Surrogate-model predictions

Calculations on a defect pair of Ta substituting for Hf and Be at an interstitial site (Ta_{Hf}–Be_{i}) in ferroelectric orthorhombic HfO2 with estimated DFT-HSE06 (remark: shallow levels aren't counted) yield a trap level E_t − E_v (5-/7-) of 6.01 eV.
Calculations on a defect pair of N substituting for O and Sr substituting for Si (N_{O}–Sr_{Si}) in α-quartz SiO2 with estimated DFT-HSE06 (remark: shallow levels aren't counted) yield a trap level E_t − E_v (2-/3-) of 5.77 eV.
With ML-predicted DFT-HSE06, we obtain for a defect pair of a La monovacancy and Cr at an interstitial site (V_{La}–Cr_{i}) in hexagonal La2O3 [P-3m1] (remark: shallow levels aren't counted) a trap level E_t − E_v (2-/3-) of 4.46 eV.
Calculations on a defect pair of N on the B site and a N monovacancy (N_{B}–V_{N}) in h-BN [P63/mmc] with ML-DFT-HSE06 (remark: shallow levels aren't counted) yield a trap level E_t − E_v (2+/+) of 0.04 eV.
Calculations on a defect pair of As substituting for Ga and C substituting for Ga (As_{Ga}–C_{Ga}) in GaN with surrogate DFT-HSE06 (remark: shallow levels aren't counted) yield a trap level E_t − E_v (3+/+) of 1.79 eV.
With ML-estimated DFT-HSE06, we obtain for Mg on Ge's site next to Se on O's site in alpha-quartz GeO2 [P3121] (remark: shallow levels aren't counted) a trap level E_t − E_v (0/-) of 3.67 eV.
With ML-predicted DFT-HSE06, we obtain for a defect pair of O on the Mg site and Sc substituting for Mg (O_{Mg}–Sc_{Mg}) in MgO (remark: shallow levels aren't counted) a trap level E_t − E_v (2+/+) of 2.33 eV.
With ML-predicted DFT-HSE06, we obtain for a defect pair of Sc substituting for Hf and Y substituting for Hf (Sc_{Hf}–Y_{Hf}) in HfZrO4 [Pc] (long-range-ordered alloy) (remark: shallow levels aren't counted) a trap level E_t − E_v (2+/+) of 0.42 eV.